| formula | symmetry | method | interband ε2 (5 eV) |
|---|---|---|---|
| YPt9Sn2 | P4/mmm | ML-r²SCAN | 8.7 |
| Y2RhAs5 | Pbam | ML-r²SCAN | 10.2 |
| LaInSb2 | Pnma | ML-r²SCAN | 8.07 |
| Am10Os4O3 | I4/mmm | ML-r2SCAN+rVV10 | 7.35 |
| CaLi4Ge2 | Cmmm | ML-r²SCAN | 6.03 |
| Sr2MgZnSn4 | I-4m2 | ML-r2SCAN+rVV10 | 5.33 |
| platinum manganese (MnPt) | P4/mmm | ML-r²SCAN | 6.91 |
| HfTiCu2Sb4 | P4/nmm | ML-r²SCAN | 10.5 |